Neural-network predictions for known or invented materials

* InAl3As4 (space group P-43m), Te on In's site: ML-HSE06 (remark: further charges may be stable) (+/0) CTL above the VBM 1.65 eV
* Ga5CoZr (space group P4/mbm): ML-r2SCAN shear modulus 62 GPa
* BiPS4 (space group Ibca), point defect As_{S}: ML-HSE06 (remark: further charges may be stable) (0/−) CTL above the VBM 1.16 eV
* UIn2Ba2Se5 (space group C2/m), (10-1)-oriented surface: ML-r2SCAN VBM depth below vacuum 4.02 eV
* CaMg2Cu9 (space group P63/mmc), (0001) surface: ML-RPBE N adsorption energy (RPBE) 0.48 eV
* amorphous S81Mg10Ta9 oxide: ML-r2SCAN (remark: a learned potential made the glass) formation energy -2.19 eV per atom
* SnZn2Sr6 (space group Immm), (001)-oriented surface: ML-RPBE energy of adsorption of CO (GGA-RPBE) -1.05 eV
* Mo2NbSi6 (space group I4/mmm), (112)-oriented surface: ML-r2SCAN ΔE_O* (r2SCAN) -1.22 eV
* Sc2Se3 (space group Fddd), vanadium atom occupying a Sc lattice site: ML-HSE06 (remark: further charges may be stable) (0/−) CTL above the VBM 0.81 eV
* Al2SrLi (space group Cmcm), point defect V_{Al}⁰, Al-rich: ML-r2SCAN ΔE_f 1.40 eV
* Nd3Si2O8Cl (space group C2/c), at 300 K: ML-r2SCAN κ_lat without phonon-isotope scattering 1.79 W m⁻¹ K⁻¹
* C9H10O2 (space group P21): ML-r2SCAN clamped-ion dielectric permittivity ε(∞) 2.75